Output of a DFT surrogate for possibly hypothetical materials (not calculations).

At the ML-HSE06 level, Mn(NO$_3$)$_2$ [Pa-3, No. 205] shows a reflectivity below the band gap of 0.0508.

At the ML-r2SCAN level, Ba$_6$Nd$_3$Nb$_5$GeO$_{25}$ [R-3, No. 148] shows a reflectivity below the band gap of 0.132.

According to ML-HSE06, Ba2SiTe2Se2 [P21/m] has a reflectivity below the band gap of 0.166.

At the ML-r2SCAN level, Ce$_4$MgCdBi$_4$O$_{16}$ [I4/mmm, No. 139] shows a reflectivity below the band gap of 0.180.

According to ML-HSE06, Mg$_3$Ga$_2$Sn$_4$Bi$_6$O$_{22}$ [Fd-3m, No. 227] has a reflectivity below the band gap of 0.149.

According to ML-HSE06, K3RbTl2Ga2S8 [P3m1] has a reflectivity below the band gap of 0.127.

At the ML-r²SCAN+U and HSE06 level, CaYNiF$_7$ [Pca2$_1$, No. 29] shows a reflectivity below the band gap of 0.0399.

At the ML-HSE06 level, CsGaCl$_4$ [Pnma, No. 62] shows a reflectivity below the band gap of 0.0508.

According to ML-HSE06, MgCuAg$_2$F$_{10}$ [P-1, No. 2] has a reflectivity below the band gap of 0.085.

At the ML-r2SCAN level, C$_{12}$H$_{16}$CoN$_2$O$_6$ [C2/c, No. 15] shows a reflectivity below the band gap of 0.0655.

According to ML-HSE06, benitoite-type BaZrSi$_3$O$_9$ has a reflectivity below the band gap of 0.0612.

According to ML-r2SCAN, Lu$_3$BO$_6$ [R-3, No. 148] has a reflectivity below the band gap of 0.098.

According to ML-HSE06, InRhO3 [Pnma] has a reflectivity below the band gap of 0.193.

At the ML-r²SCAN and r²SCAN+rVV10 level, CaAgCl$_2$O$_3$F [P4$_3$, No. 78] shows a reflectivity below the band gap of 0.087.

At the ML-HSE06 level, MgInGaS$_4$ [I-4, No. 82] shows a reflectivity below the band gap of 0.135.

At the ML-r2SCAN level, K$_2$Ga$_2$O$_3$F$_2$ [C2/m, No. 12] shows a reflectivity below the band gap of 0.0501.

According to ML-HSE06, MgAlVO$_4$ [Imma, No. 74] has a reflectivity below the band gap of 0.092.

According to ML-r²SCAN+rVV10 and HSE06, Ag$_2$TcCl$_6$ [R-3, No. 148] has a reflectivity below the band gap of 0.119.

According to ML-r2SCAN, KScSi$_2$O$_6$ [C2/c, No. 15] has a reflectivity below the band gap of 0.071.

According to ML-r2SCAN, Ag$_3$AsS$_3$ [P2$_1$3, No. 198] has a reflectivity below the band gap of 0.217.

According to ML-r²SCAN and HSE06, Cs$_2$Co$_3$PdF$_{10}$ [Imma, No. 74] has a reflectivity below the band gap of 0.0536.

At the ML-r²SCAN+U and HSE06 level, PuV$_7$O$_8$F$_{12}$ [P1, No. 1] shows a reflectivity below the band gap of 0.118.

According to ML-HSE06, Ba$_3$CdTe$_2$O$_9$ [P6$_3$/mmc, No. 194] has a reflectivity below the band gap of 0.121.

According to ML-r²SCAN and r²SCAN+rVV10, Zn$_2$Sn$_2$AsP$_3$ [C2, No. 5] has a reflectivity below the band gap of 0.287.

According to ML-HSE06, Sr$_3$PN [C2, No. 5] has a reflectivity below the band gap of 0.188.

At the ML-HSE06 level, HgGa$_4$P$_4$S [R3m, No. 160] shows a reflectivity below the band gap of 0.240.

According to ML-HSE06, InO$_2$ [P-62c, No. 190] has a reflectivity below the band gap of 0.104.

According to ML-HSE06, PuAl$_4$C$_4$ [I4/m, No. 87] has a reflectivity below the band gap of 0.295.

At the ML-r²SCAN and HSE06 level, Y$_6$RhO$_{12}$ [R-3, No. 148] shows a reflectivity below the band gap of 0.166.

At the ML-r2SCAN level, AuAlTeS [Cc, No. 9] shows a reflectivity below the band gap of 0.211.

At the ML-HSE06 level, CaLuPrO$_6$ [P-31c, No. 163] shows a reflectivity below the band gap of 0.094.

According to ML-r2SCAN, Nb$_2$S$_3$I$_4$ [C2, No. 5] has a reflectivity below the band gap of 0.185.